Machine-learning estimates, not calculations

Compound  Theory  Remark  Work of separation [J/m²]
orthorhombic CaAg(010)/rhombohedral KLaTe2(10-14) interface  ML-r2SCAN+rVV10  this method failed a lab check: work of separation  0.7
cubic Ca(110)/tetragonal Si3Ge(112) [diamond structure (110)] interface  ML-r2SCAN+rVV10  this method failed a lab check: work of separation  2.85
cubic Sc3InN(100)/orthorhombic SrCaSn(100) interface  ML-r2SCAN+rVV10  this method failed a lab check: work of separation  0.96
cubic TmAu(111)/hexagonal Ti2InN(0001) interface  ML-r2SCAN+rVV10  -  3.07
Pm-3m NbRh3(110) on Fm-3m YP(100)  ML-r2SCAN+rVV10  -  3
orthorhombic FeAs2(001)/tetragonal Cu2ZnSiTe4(103) interface  ML-r2SCAN+rVV10  -  1.09
orthorhombic NiSb2(010)/tetragonal CuPN2(110) interface  ML-r2SCAN+rVV10  this method failed a lab check: work of separation  1.12
rhombohedral Ni3C(01-12)/cubic TiW(111) [bcc (111)] interface  ML-r2SCAN+rVV10  -  5.57